Rough figures, taken from calculations and perturbed at random.

For reference, the approximate r2SCAN meta-GGA vacancy formation energy E_f for the titanium–vacancy pair moving on the nickel sublattice in fcc Ni is 1.41 eV.
This section concerns the magnesium–vacancy pair moving on the gold sublattice in fcc Au, whose vacancy formation energy E_f in approximate r2SCAN meta-GGA is 0.7 eV.
Q: What is the approximate r2SCAN meta-GGA vacancy formation energy E_f for the palladium–vacancy pair moving on the iridium sublattice in fcc Ir? A: about 1.40 eV.
Result for the gold–vacancy pair moving on the tungsten sublattice in bcc W, approximate r2SCAN meta-GGA level, vacancy formation energy E_f: about 3.58 eV.
If approximate r2SCAN meta-GGA is used for the zirconium–vacancy pair moving on the copper sublattice in fcc Cu, the resulting vacancy formation energy E_f is 1.3 eV.
Density functional theory with approximate r2SCAN meta-GGA puts the vacancy formation energy E_f for the nickel–vacancy pair moving on the copper sublattice in fcc Cu at about 1.28 eV.
